1. BaTl2S2 in No. 166, (0001) facet: ML-r2SCAN ionization potential (IP) 4.6 eV